ML estimates (not first-principles results):

With ML-r2SCANh, we obtain for NaTaO<sub>3</sub> (sodium metatantalate) in Cmc2<sub>1</sub> a high-frequency dielectric constant ε<sub>∞</sub> of 4.1.